Values estimated by a neural network for real and hypothetical materials (not first-principles results).

Er3Sc13Zn3Ga10 (space group Immm, No. 71)
functional: ML-r2SCAN meta-GGA
electronic DOS g(EF): 0.55 per eV per atom

Sr2MgGeN (space group P4/mmm, No. 123)
functional: ML-r2SCAN meta-GGA
width of the hyperbolic region: 0.51 eV

Ba2CoNbO6 (space group Fm-3m, No. 225)
functional: ML-r2SCAN+U and HSE06
αel: 18 Å³ per formula unit

HfZr3TiCo6Pd3 (space group P4/mmm)
functional: ML-r2SCAN meta-GGA
magnetic polarization J: 0.21 T

BaMg4Te5 (space group R-3m)
functional: ML-r2SCAN+rVV10
density: 4.9 g/cm³

VP2O7 (space group P21), at 300 K
functional: ML-r2SCAN+U
median phonon mean free path for heat conduction: 13 nm

BiAl3Te3 (space group C222_1, No. 20)
functional: ML-r2SCAN+rVV10
estimated direct band gap with SOC: 1.2 eV

MgPSeS2 (space group C2/m, No. 12)
functional: ML-r2SCAN+rVV10
E-modulus: 46 GPa